{"formula": "BiAsN(1 1 1̄) surface", "sg": "Cm", "xc": "ML-DFT-r2SCAN", "ionization potential [eV]": 4.4}
{"formula": "CaAlMgTaO6", "sg": "R3m", "case": "(10-14) surface", "xc": "ML-DFT-r2SCAN", "ionization potential [eV]": 6.4}
{"formula": "CsCdI₃(2 1 1) surface", "sg": "Pm3̄m", "xc": "ML-DFT-r2SCAN", "ionization potential [eV]": 6.3}
{"formula": "BaAg₂SiTe₄(1 0 0) surface", "sg": "I222", "xc": "ML-r2SCAN+rVV10", "ionization potential [eV]": 4.9}
{"formula": "KNbSi₃O₉(112̄4) surface", "sg": "P6̄c2", "xc": "ML-DFT-r2SCAN", "ionization potential [eV]": 6.2}
{"formula": "Sr₃Li₈La(PO₄)₈(1 0 2) surface", "sg": "P1̄", "xc": "ML-DFT-r2SCAN", "ionization potential [eV]": 6.6}
{"formula": "YScO₃(1 1 2) surface", "sg": "Ibca", "xc": "ML-DFT-r2SCAN", "ionization potential [eV]": 5.7}
{"formula": "YAg₃Si₂O₇(101̄0) surface", "sg": "P6₃/m", "xc": "ML-DFT-r2SCAN", "ionization potential [eV]": 5.9}
{"formula": "Ba₂HgMoO₆(1 1 0) surface", "sg": "Fm3̄m", "xc": "ML-DFT-r2SCAN", "ionization potential [eV]": 5.7}
{"formula": "double perovskite La₂MgPtO₆(1 0 0) surface", "xc": "ML-DFT-r2SCAN", "ionization potential [eV]": 4.8}
{"formula": "Be₂PoTe(0 1 0) surface", "sg": "Fmm2", "xc": "ML-r2SCAN+rVV10", "ionization potential [eV]": 5.2}
{"formula": "SiWO4", "sg": "P2/c", "case": "(10-1) surface", "xc": "ML-DFT-r2SCAN", "ionization potential [eV]": 5.3}